Q: What does ML-DFT-r2SCAN give for a V2C/AlGaN2(000-1) Schottky junction?
A: The specific interface energy γ_i is 1.12 J/m².

Task: estimate the ML-r²SCAN with HSE06 band edges result for a TiSe/β-Ga2O3(001) Schottky junction (remark: this method failed a lab check).
Answer: Schottky barrier to the conduction band -0.10 eV

Q: What does ML-r²SCAN+rVV10 give for Fm-3m SrS(100) on P63/mmc V2AlC(0001) (remark: this method failed a lab check)?
A: The separation work is 1.57 J/m².

Q: What does ML-r²SCAN+rVV10 give for rhombohedral Ca2PI(10-14) covered by orthorhombic Cu2SnTe3(010) (remark: this method failed a lab check)?
A: The separation work is 0.57 J/m².

Task: estimate the ML-HSE06, on the structure from r²SCAN result for SrCa(O2)2 [P4/mmm].
Answer: high-frequency dielectric constant (HSE06) 2.94

Q: What does ML-r²SCAN with HSE06's shift give for Te36Se31Si27In6 glass (remark: a learned potential made the glass; this method failed a lab check)?
A: The predicted Tauc gap energy E_T is 1.45 eV.

Q: What does ML-DFT-PBEsol give for TcTa3C4 [Pm-3m]?
A: The predicted energy band gap is 0.00 eV.

Task: estimate the ML-r²SCAN+rVV10 result for P-4m2 InGaP2(100) [zincblende (110)] on R-3m NaInS2(10-14) (remark: this method failed a lab check).
Answer: separation work 0.70 J/m²

Q: What does ML-DFT-r2SCAN give for Cr3N2(10-17) [#167]?
A: The surface energy is 1.74 J/m².

Q: What does ML-DFT (LDA) give for the (110) surface of Pr4Pd3Pt [I-4]?
A: The work function is 3.29 eV.

Q: What does ML-r²SCAN+rVV10 give for In(101) bonded to rock salt-type KCl(001) (remark: this method failed a lab check)?
A: The ideal work of separation (W_sep) is 0.25 J/m².

Q: What does ML-HSE06 with spin–orbit coupling give for the GaAs/GaAsP (P fraction 0.1875) heterojunction, strained to InP (001) (remark: this method failed a lab check)?
A: The barrier height for electrons going from GaAs to GaAs0.8125P0.1875 is 0.10 eV.

Task: estimate the ML-DFT-HSE06 result for Bi4O7 [#2].
Answer: ε_s 35.8

Q: What does ML-r²SCAN+rVV10 give for SrMgSnSb2 [#5] (300 K)?
A: The isotope-pure lattice thermal conductivity (LTC) is 1.07 W/(m·K).

Task: estimate the ML-DFT-r2SCAN result for a Ta5As4/H-terminated diamond(100) Schottky junction.
Answer: specific interface energy γ_i 1.52 J/m²

Task: estimate the ML model of a dielectric-dependent hybrid with spin–orbit coupling result for the KTa0.25Sb0.75O3/KTa0.5Sb0.5O3 heterojunction, strained to KTa0.25Sb0.75O3 (001) (remark: this method failed a lab check).
Answer: barrier height for holes going from KTa0.25Sb0.75O3 to KTa0.5Sb0.5O3 0.05 eV

Q: What does ML-DFT-r2SCAN give for TlLaW2O8 [#3]?
A: The mean κ_lat at 300 K with no phonon–isotope scattering (r2SCAN phonon BTE) is 1.23 W/(m·K).

Q: What does ML-r²SCAN with HSE06 band edges give for N on S's site in Sc2CuAgTe2S2 [P21/c] (remark: further charges may be stable)?
A: The (-1/0) defect level above the top of the valence band is 0.01 eV.

Task: estimate the ML model of a dielectric-dependent hybrid with spin–orbit coupling result for the β-Ga2O3/β-Al0.75In0.5Ga0.75O3 heterojunction, strained to β-Al0.75Ga1.25O3 (−201) (remark: this method failed a lab check).
Answer: barrier height for electrons going from β-Ga2O3 to β-Al0.75In0.5Ga0.75O3 0.13 eV

Task: estimate the ML-DFT-HSE06 result for Ho2CrRu2S5O8 [#46] (remark: 4f levels left out).
Answer: predicted energy band gap 1.22 eV

Task: estimate the ML-DFT-r2SCAN result for crystalline W3RuC4 on amorphous ZrO2 (remark: a learned potential made the glass; this method failed a lab check).
Answer: EWF 4.26 eV

Q: What does ML-r²SCAN on a learned potential's paths give for O migration by the vacancy mechanism in Sc2TeO6 [P321] (charge: -2, path: the easiest)?
A: The diffusion barrier is 1.01 eV.

Task: estimate the ML-DFT-r2SCAN result for Sr2BiN2 [#12].
Answer: compression modulus 32.0 GPa

Q: What does ML-DFT-r2SCAN give for Mn6Ga2GeRu [#194]?
A: The predicted energy band gap is 0.00 eV.